Estimates for ideal, clean interfaces

Formula, Functional, Remark, Work of separation (WoS) [J/m2]
trigonal MgCl2(0001) covered by 1T-PdTe2(0001), surrogate r2SCAN+rVV10, this method failed a lab check: work of separation, 0.17